Estimated by a model fitted to DFT

Compound & Space group & System & Theory & Remark & Result \\
\hline
Ge-I & - & substitutional F on the Ge site with the Fe interstitial as its nearest neighbour & surrogate HSE06 & shallow levels aren't counted & +1/0 level below the conduction band minimum 0.34 eV \\
monoclinic HfO2 & - & single Cu interstitial paired with the Mn_Hf substitutional defect at nearest-neighbour distance & ML-predicted HSE06 & shallow levels aren't counted & +1/0 transition level relative to the CBM (downward) 3.56 eV \\
monoclinic ZrO2 & - & complex of an In_Zr substitution and substitutional titanium on the zirconium sublattice & surrogate HSE06 & shallow levels aren't counted & transition level below conduction band (0/-1) 4.54 eV \\
zinc-blende InP & F-43m & In vacancy next to a C_i interstitial & ML-estimated HSE06 & shallow levels aren't counted & energy of the +2/+1 transition below the conduction band bottom 1.24 eV \\
wurtzite BeO & P63mc & Nb_Be-V_O complex & surrogate HSE06 & shallow levels aren't counted & ε(+2/+1) measured down from the conduction band edge 5.95 eV \\
Si2N2O & Cmc21 & single Na atom replacing Si directly beside the H_i defect & surrogate HSE06 & shallow levels aren't counted & depth of the -2/-4 level below the CBM 0.34 eV \\
bulk hexagonal BN & - & Hf_B-O_i pair & ML-estimated HSE06 & shallow levels aren't counted & transition level below conduction band (+1/-1) 3.52 eV \\
Hf0.5Zr0.5O2 in hafnia's polar orthorhombic form, with Hf and Zr in alternate (001) planes & - & K_i-Na_i complex & ML-predicted HSE06 & shallow levels aren't counted & transition level below conduction band (+2/0) 0.53 eV \\
cubic BAs & - & one Cl atom in place of a host As atom and the Al-on-B substitution side by side & estimated HSE06 & shallow levels aren't counted & +1/0 transition level relative to the CBM (downward) 0.72 eV \\
cubic Y2O3 & Ia-3 & Cd-on-Y substitution immediately neighbouring Ca at a site normally held by Y & surrogate HSE06 & shallow levels aren't counted & -1/-2 level below the conduction band minimum 4.3 eV \\
zinc-blende GaP & - & aluminum at a gallium site next to interstitial chlorine & estimated HSE06 & shallow levels aren't counted & +1/0 transition level relative to the CBM (downward) 1.14 eV \\
4H-SiC & P63mc & complex of B at a Si site and Cl on the Si site & estimated HSE06 & shallow levels aren't counted & -1/-2 transition level relative to the CBM (downward) 0.22 eV \\
wurtzite GaN & - & one Mo atom in place of a host Ga atom as a nearest neighbour of Sc substituting for Ga & ML-HSE06 & shallow levels aren't counted & +1/0 level below the conduction band minimum 0.71 eV \\
alpha-quartz SiO2 & P3221 & I occupying one O site and C on the O sublattice on neighbouring sites & ML-HSE06 & shallow levels aren't counted & E_C − ε(0/-1) 3.1 eV \\
zinc-blende ZnS & - & complex of a Ba_Zn substitution and the S vacancy & ML-estimated HSE06 & shallow levels aren't counted & E_C − ε(-1/-2) 0.17 eV \\
β-Si3N4 & P63/m & Ca on the Si sublattice immediately neighbouring C at a site normally held by Si & surrogate HSE06 & shallow levels aren't counted & energy of the 0/-1 transition below the conduction band bottom 4.3 eV \\
diamond cubic Si & Fd-3m & single Si interstitial as a nearest neighbour of interstitial Fe & estimated HSE06 & shallow levels aren't counted & ε(+2/+1) measured down from the conduction band edge 0.99 eV \\
zinc-blende GaAs & F-43m & Nb on Ga's site next to P on As's site & estimated HSE06 & shallow levels aren't counted & distance of the +1/0 level below the conduction band 0.74 eV \\
α-Al2O3 & - & interstitial Ni and substitutional Ge on the Al site on neighbouring sites & ML-estimated HSE06 & shallow levels aren't counted & +2/+1 thermodynamic level below the CBM 4.63 eV \\
2H-AlN & - & Fe on Al's site next to Fe on Al's site & ML-estimated HSE06 & shallow levels aren't counted & energy of the 0/-1 transition below the conduction band bottom 2.27 eV \\
GaSb-I & - & I_Sb-V_Sb pair & estimated HSE06 & shallow levels aren't counted & +1/-1 transition level relative to the CBM (downward) 0.13 eV \\
zinc-blende SiGe & F-43m & nearest-neighbor pair of a Na interstitial and a missing Ge atom, an ordered alloy & surrogate HSE06 & shallow levels aren't counted & charge transition level (-1/-2) below the conduction band minimum 0.34 eV \\
β-Ga2O3 & - & Zr-on-Ga substitution in the first coordination shell of the Fe_i defect & ML-estimated HSE06 & shallow levels aren't counted & E_C − ε(+2/+1) 0.96 eV \\
rutile GeO2 & - & C-on-O substitution directly beside one C atom in place of a host O atom & surrogate HSE06 & shallow levels aren't counted & -1/-2 transition level relative to the CBM (downward) 0.16 eV \\